Estimates, from a fitted model

ML-estimated Debye temperature Θ_D [K]:
Mo4Ho2Ga3C3 386
CoGeK 208
Ge2NbSn 301
BaRu2Zn0.03As1.97 271
ErRu3Si2 412
Fe5Sr 321
As8Ru (I4/mmm, No. 139) 321
SrTe3V 163
LaRu4Si12 553
CoRh6C3 374
La9P4Ni 206
CoHoS3 328
Rb0.46Cs1.54PdC2 165
AgBiSm (P63/mmc, No. 194) 190
Al3CCd 461
NbIr2B1.8Si0.2 327